Estimates, from a fitted model

# ML-estimated electronic dielectric constant; ML-estimated Debye temperature [K]; ML-estimated volume per atom V₀ [Å³]
V2As4Se13 | 9.6 159 25.0
Ba4IMo2N7 | 5.5 247 20.7
ScAlF6 | 1.95 549 13.53
Al0.08Cd0.92F2 | 2.37 321 12.92
IF3 | 2.93 174 17.30
Ba2Sr6Mg6Si4Ge3 | 15.8 296 27.6
ZnCl | 3.75 183 24.3
Cs2Tb2Mn2O11 | 4.04 246 16.81
FeBr1.3I0.7 | 4.32 146 28.4
CdMo2I2Cl12 | 4.62 148 28.8
Na5Co3F14 | 2.04 352 12.53
Ho2Zr2TiAs2O14 | 4.00 474 12.15
Pb0.73Sn0.27Se | 26.1 178 28.4
Ba2La2PdO6 | 4.73 326 16.91
AsCl5 | 3.38 149 28.9
SrP2H12 | 3.14 315 11.38